Estimated by a model fitted to DFT

Within ML-HSE06, a nitrogen substitutional adjacent to vanadium in an interstitial position in C in Fd-3m is found to have a binding energy (positive if they attract) (N_C(0) + vanadium_i(0) → N_C–vanadium_i(0)) of 3.8 eV. Within ML-predicted HSE06, B_Y-Zn_Y in bixbyite Y2O3 (remark: shallow levels aren't counted) is found to have a transition level above valence band (+1/0) of 1.15 eV. Within estimated HSE06, Ca_B-Mo_B in h-BN in P6_3/mmc (remark: shallow levels aren't counted) is found to have a transition level above valence band (-1/-2) of 5.42 eV. Within ML-r2SCAN, diffusion of interstitial cobalt in GaSb in F-43m (zinc-blende, q=+2) is found to have a migration barrier of 0.47 eV.